Estimates for ideal, clean interfaces

{"compound": "Fm-3m Fe3Al(110) on Pnma SrNbO3(100)", "method": "ML-predicted r²SCAN+rVV10", "interface separation energy [J/m^2]": 2.5}
{"compound": "orthorhombic germanium selenide (100) on cubic YNiBi (110)", "method": "ML-predicted r²SCAN+rVV10", "interface separation energy [J/m^2]": 1}
{"compound": "potassium (110) on rock salt-type zirconium nitride (001)", "method": "ML-predicted r²SCAN+rVV10", "remark": "this method has passed no lab check, and failed one on pairs that react", "work of interfacial separation per unit area [J/m^2]": 0.5}
{"compound": "hexagonal technetium (0001) on tetragonal copper zinc germanium selenide (101)", "method": "ML-predicted r²SCAN+rVV10", "remark": "this method failed a lab check: work of separation", "interface separation energy [J/m^2]": 2.6}
{"compound": "L21 Co2FeAl (100) on AlB2-type ThNi2 (10-11)", "method": "ML-predicted r²SCAN+rVV10", "interface separation energy [J/m^2]": 3.9}
{"compound": "L21 Co2MnAl (111) on hexagonal InGaO3 (10-12)", "method": "ML-predicted r²SCAN+rVV10", "remark": "this method failed a lab check: work of separation", "interface separation energy [J/m^2]": 2.7}
{"compound": "Cmcm BaPd(010) on P42/mnm RuO2(100)", "method": "ML-predicted r²SCAN+rVV10", "interface separation energy [J/m^2]": 2.1}
{"compound": "hexagonal PtSn (10-10) on β-MoTe2 (001)", "method": "ML-predicted r²SCAN+rVV10", "interface separation energy [J/m^2]": 0.6}
{"compound": "L12 trinickel silicide (110) on 1T-PdTe2 (0001)", "method": "ML-predicted r²SCAN+rVV10", "interface separation energy [J/m^2]": 2.6}
{"compound": "antifluorite beryllium carbide (111) on trigonal MgBe2N2 (0001)", "method": "ML-predicted r²SCAN+rVV10", "interface separation energy [J/m^2]": 3.3}
{"compound": "Pm-3m HoHg(110) on P42/mnm RuO2(110)", "method": "ML-predicted r²SCAN+rVV10", "interface separation energy [J/m^2]": 4}
{"compound": "kagome CoSn (0001) on rhombohedral yttrium oxyfluoride (0001)", "method": "ML-predicted r²SCAN+rVV10", "remark": "this method failed a lab check: work of separation", "interface separation energy [J/m^2]": 0.4}
{"compound": "cubic titanium nitride (100) on indium monoselenide (0001) (P-6m2)", "method": "ML-predicted r²SCAN+rVV10", "remark": "this method failed a lab check: work of separation", "interface separation energy [J/m^2]": 0.5}
{"compound": "CsCl-type thorium monotelluride (110) on cubic YMg (110)", "method": "ML-predicted r²SCAN+rVV10", "interface separation energy [J/m^2]": 1.8}
{"compound": "lanthanum (001) on titanium dioxide (001) (brookite type)", "method": "ML-predicted r²SCAN+rVV10", "remark": "this method failed a lab check: a work of adhesion's change between two substrates", "work of interfacial separation per unit area [J/m^2]": 2.1}
{"compound": "fcc platinum (110) on α-Ta (100)", "method": "ML-predicted r²SCAN+rVV10", "interface separation energy [J/m^2]": 6.4}
{"compound": "cubic scandium antimonide (100) on titanium disilicide (010) (Fddd)", "method": "ML-predicted r²SCAN+rVV10", "interface separation energy [J/m^2]": 1.5}
{"compound": "I41md NbAs(001) on P42/mcm AgTaF6(001)", "method": "ML-predicted r²SCAN+rVV10", "remark": "this method failed a lab check: work of separation", "interface separation energy [J/m^2]": 1.6}
{"compound": "Zr(0001) on Nb2C(0001) (anti-CdI2 structure)", "method": "ML-predicted r²SCAN+rVV10", "remark": "this method has passed no lab check, and failed one on pairs that react", "work of interfacial separation per unit area [J/m^2]": 4.5}
{"compound": "trigonal hafnium ditelluride (0001) on rock-salt terbium arsenide (100)", "method": "ML-predicted r²SCAN+rVV10", "interface separation energy [J/m^2]": 0.4}
{"compound": "Fd-3m LiGa(100) on Pm-3m TiIr3(100)", "method": "ML-predicted r²SCAN+rVV10", "interface separation energy [J/m^2]": 3.8}
{"compound": "hexagonal thulium (0001) on hexagonal molybdenum ditelluride (0001)", "method": "ML-predicted r²SCAN+rVV10", "remark": "this method failed a lab check: work of separation", "interface separation energy [J/m^2]": 1.9}
{"compound": "hexagonal niobium nitride (10-11) on tetragonal K2HgO2 (001)", "method": "ML-predicted r²SCAN+rVV10", "remark": "this method failed a lab check: work of separation", "interface separation energy [J/m^2]": 3.5}
{"compound": "monoclinic SrBi2O4 (100) on rhombohedral barium hexafluorostannate (01-12)", "method": "ML-predicted r²SCAN+rVV10", "interface separation energy [J/m^2]": 0.3}
{"compound": "tetragonal V3B2 (100) on tetragonal AlInAs2 (100) [zincblende (110)]", "method": "ML-predicted r²SCAN+rVV10", "remark": "this method failed a lab check: work of separation", "interface separation energy [J/m^2]": 3.2}
{"compound": "cubic sodium selenide (111) on cubic SnF3 (111)", "method": "ML-predicted r²SCAN+rVV10", "interface separation energy [J/m^2]": 0.7}
{"compound": "R3m InSe(0001) on R-3m NiCl2(0001)", "method": "ML-predicted r²SCAN+rVV10", "interface separation energy [J/m^2]": 0.2}
{"compound": "cubic tetrairon nitride (100) on orthorhombic Bi2GeO5 (100)", "method": "ML-predicted r²SCAN+rVV10", "remark": "this method failed a lab check: work of separation", "interface separation energy [J/m^2]": 3.1}
{"compound": "hexagonal Hf5Si3 (10-10) on tetragonal barium titanate (110)", "method": "ML-predicted r²SCAN+rVV10", "remark": "this method failed a lab check: work of separation", "interface separation energy [J/m^2]": 2.6}
{"compound": "β-ThCl4 (101) on cubic cadmium sulfide (110)", "method": "ML-predicted r²SCAN+rVV10", "interface separation energy [J/m^2]": 0.4}
{"compound": "body-centered tetragonal indium (101) on β′-TaRu (111)", "method": "ML-predicted r²SCAN+rVV10", "interface separation energy [J/m^2]": 3.1}
{"compound": "α-Al (100) on cubic ScNiBi (100)", "method": "ML-predicted r²SCAN+rVV10", "remark": "this method failed a lab check: work of separation", "interface separation energy [J/m^2]": 2.3}